Values estimated by a neural network (not first-principles results):

Task: estimate the ML-r2SCAN result for Tc3Co on amorphous HfO2 (remark: a learned potential made the glass; this method failed a lab check).
Answer: Φm,eff 4.15 eV

Q: What does ML-r2SCAN give for the barium iridium oxide Ba3IrO2 (C2/c)?
A: The bulk modulus is 50.3 GPa.